Estimates for ideal, clean interfaces

surrogate r²SCAN+rVV10 gives Cr2AlC (0001) [P6_3/mmc] grown on Hf3Si2 (100) [P4/mbm] a work of separation of 4.27 J/m².

surrogate r²SCAN+rVV10 predicts that Pnma IrSi(011) on P212121 BaGeO3(001) (remark: this method failed a lab check: work of separation) has a work of separation of 1.43 J/m².

surrogate r²SCAN+rVV10 predicts that Ag (100) [Fm-3m] grown on Ga7Te10 (01-12) [R32] (remark: this method failed a lab check: work of separation) has a work of separation of 1.03 J/m².

surrogate r²SCAN+rVV10 gives Na (100) [Im-3m] grown on Bi (01-12) [R-3m] a work of separation of 0.82 J/m².

surrogate r²SCAN+rVV10 predicts that TmIn3 (110) [Pm-3m] grown on Ag (111) [Fm-3m] has a work of separation of 1.77 J/m².

surrogate r²SCAN+rVV10 gives Nb2O5 (111) covered by Fe (110) (remark: this method failed a lab check: a work of adhesion's change between two substrates) a work of separation of 1.61 J/m².

surrogate r²SCAN+rVV10 predicts that Co(0001) on ZnGa2O4(001) (spinel structure) (remark: this method failed a lab check: a work of adhesion's change between two substrates) has a work of separation of 1.41 J/m².

surrogate r²SCAN+rVV10 predicts that Fm-3m TbAs(100) on Cmcm CrB(111) has a work of separation of 2 J/m².

surrogate r²SCAN+rVV10 gives Bi (0001) [R-3m] grown on Au (110) [Fm-3m] a work of separation of 1.2 J/m².

surrogate r²SCAN+rVV10 gives SrPd5 (0001) [P6/mmm] grown on MgO2H2 (0001) [P-3m1] (remark: this method failed a lab check: work of separation) a work of separation of 0.61 J/m².

surrogate r²SCAN+rVV10 predicts that Pd3Sn (100) [Pm-3m] grown on SmSF (001) [P4/nmm] (remark: this method failed a lab check: work of separation) has a work of separation of 1.82 J/m².

surrogate r²SCAN+rVV10 predicts that NdCd (111) [Pm-3m] grown on BeO (0001)A [P6_3mc] (remark: this method failed a lab check: work of separation) has a work of separation of 2.22 J/m².

surrogate r²SCAN+rVV10 predicts that Nb3Au (110) [Pm-3n] grown on VIr3 (110) [Pm-3m] has a work of separation of 6.06 J/m².

surrogate r²SCAN+rVV10 gives P4/mbm YB4(001) on P63/mmc Cr2AlC(0001) a work of separation of 4.25 J/m².

surrogate r²SCAN+rVV10 gives P-62m SrAs(10-10) on Pnma YCuS2(100) a work of separation of 0.92 J/m².

surrogate r²SCAN+rVV10 gives LaH2 (111) [Fm-3m] grown on RuSi (100) [P2_13] (remark: this method failed a lab check: work of separation) a work of separation of 2.78 J/m².